compound	symmetry	system	functional	E_vac − E_VBM [eV]
Ca2ThGeO6	No. 221	(110) facet, from the bulk band edges	ML-hybrid DFT (HSE06)	6.22
BaOsTeO6	P312	(0001) surface, from the bulk band edges	ML-DFT (r2SCAN)	2.53
NaTiF5	No. 2	(011) facet, from the bulk band edges	ML-hybrid DFT (HSE06)	11.01
RbNa2P	No. 59	(031) facet, from the bulk band edges	ML-hybrid DFT (HSE06)	2.48